Machine-learning estimates, not calculations

ML-r2SCAN+rVV10 run on MgS(100) (Fm-3m) on FeS2(100) (Pa-3) finished: ideal work of separation (W_sep) = 1.08 J/m2
ML-r2SCAN+rVV10 run on I-42m V3S(110) on P42/mnm IrO2(100) finished: ideal work of separation (W_sep) = 4.01 J/m2
ML-r2SCAN+rVV10 run on PbTiO3(100) (Pm-3m) on InAs(100) (F-43m) finished: ideal work of separation (W_sep) = 0.89 J/m2
ML-r2SCAN+rVV10 run on MoO2(10-1) (P21/c) on LaGaO3(110) (Pnma) (remark: this method failed a lab check: work of separation) finished: ideal work of separation (W_sep) = 1.18 J/m2
ML-r2SCAN+rVV10 run on Dy(0001) (P63/mmc) on BaMoO4(101) (I41/a) (remark: this method failed a lab check: work of separation) finished: ideal work of separation (W_sep) = 1.63 J/m2
ML-r2SCAN+rVV10 run on CuPd(110) on a Ga2O3(100) (β-gallia type) substrate (remark: this method failed a lab check: a work of adhesion's change between two substrates) finished: separation work = 0.97 J/m2
ML-r2SCAN+rVV10 run on Nb5Te4(110) (I4/m) on Y2BiO2(101) (I4/mmm) finished: ideal work of separation (W_sep) = 0.78 J/m2
ML-r2SCAN+rVV10 run on Ru2Si(010) (Pnma) on Se(10-10) (P3121) (remark: this method failed a lab check: work of separation) finished: ideal work of separation (W_sep) = 2.31 J/m2
ML-r2SCAN+rVV10 run on TiRe(100) (Pm-3m) on Sr4As2O(001) (I4/mmm) (remark: this method failed a lab check: work of separation) finished: ideal work of separation (W_sep) = 1.8 J/m2
ML-r2SCAN+rVV10 run on K(110) on Zr-ended SrZrO3(010) (orthorhombic perovskite structure) (remark: this method failed a lab check: a work of adhesion's change between two substrates) finished: separation work = 0.64 J/m2
ML-r2SCAN+rVV10 run on RuO2(100) (P42/mnm) on YF3(111) (Pnma) (remark: this method failed a lab check: work of separation) finished: ideal work of separation (W_sep) = 0.79 J/m2
ML-r2SCAN+rVV10 run on CuAlO2(01-12) (R-3m) on BiInO3(100) (Pna21) finished: ideal work of separation (W_sep) = 1.59 J/m2
ML-r2SCAN+rVV10 run on V3Sb(110) (Pm-3n) on PbSe(110) (Fm-3m) (remark: this method failed a lab check: work of separation) finished: ideal work of separation (W_sep) = 2.72 J/m2
ML-r2SCAN+rVV10 run on YMg(100) (Pm-3m) on WSi2(110) (I4/mmm) finished: ideal work of separation (W_sep) = 3.09 J/m2
ML-r2SCAN+rVV10 run on KTaO3(110) (Pm-3m) on Sr2Nb2O7(010) (Cmc21) finished: ideal work of separation (W_sep) = 0.97 J/m2
ML-r2SCAN+rVV10 run on YPt2(110) (Fd-3m) on Si3Ge(112) (P-4m2) [diamond structure (110)] (remark: this method failed a lab check: work of separation) finished: ideal work of separation (W_sep) = 2.82 J/m2
ML-r2SCAN+rVV10 run on LaSb(100) (Fm-3m) on V3Ge(100) (Pm-3n) finished: ideal work of separation (W_sep) = 2.52 J/m2
ML-r2SCAN+rVV10 run on LuIr2(111) (Fd-3m) on CoSi(100) (P213) finished: ideal work of separation (W_sep) = 4.06 J/m2
ML-r2SCAN+rVV10 run on Pnma Ni2Si(101) on F-43m BAs(110) (remark: this method failed a lab check: work of separation) finished: ideal work of separation (W_sep) = 2.11 J/m2
ML-r2SCAN+rVV10 run on TiGe2(010) (Fddd) on Ta3B2(110) (P4/mbm) finished: ideal work of separation (W_sep) = 4.01 J/m2
ML-r2SCAN+rVV10 run on P63/mmc Zr2InN(0001) on P-31c Ti3O(0001) finished: ideal work of separation (W_sep) = 4.01 J/m2
ML-r2SCAN+rVV10 run on Be(0001) (P63/mmc) on Fe3O4(110) (Fd-3m) finished: ideal work of separation (W_sep) = 1.99 J/m2
ML-r2SCAN+rVV10 run on I4/mmm NbGa3(001) on Pna21 CdP2(100) (remark: this method failed a lab check: work of separation) finished: ideal work of separation (W_sep) = 1.43 J/m2
ML-r2SCAN+rVV10 run on BaF2(111) (Fm-3m) on BaSrTi2O6(110) (I4mm) [perovskite (100)] finished: ideal work of separation (W_sep) = 1.09 J/m2
ML-r2SCAN+rVV10 run on ThGe(100) (Fm-3m) on TaN(10-10) (P-6m2) finished: ideal work of separation (W_sep) = 1.75 J/m2
ML-r2SCAN+rVV10 run on BaNbO3(111) (Pm-3m) on Al(110) (Fm-3m) finished: ideal work of separation (W_sep) = 2.46 J/m2
ML-r2SCAN+rVV10 run on Fd-3m LuIr2(100) on I4/mmm CaO2(001) (remark: this method failed a lab check: work of separation) finished: ideal work of separation (W_sep) = 4.21 J/m2
ML-r2SCAN+rVV10 run on GeS(100) (Pnma) on Sr3P4(010) (Fdd2) finished: ideal work of separation (W_sep) = 0.58 J/m2
ML-r2SCAN+rVV10 run on CuAlS2(101) (I-42d) on HfS2(0001) (P-3m1) finished: ideal work of separation (W_sep) = 0.25 J/m2
ML-r2SCAN+rVV10 run on Nb3B4(001) (Immm) on W5Si3(101) (I4/mcm) finished: ideal work of separation (W_sep) = 5.15 J/m2
ML-r2SCAN+rVV10 run on P6222 NbGe2(0001) on R-3m Sb(0001) finished: ideal work of separation (W_sep) = 1.15 J/m2
ML-r2SCAN+rVV10 run on P6/mmm YSi2(10-11) on P-6m2 MoP(0001) finished: ideal work of separation (W_sep) = 4 J/m2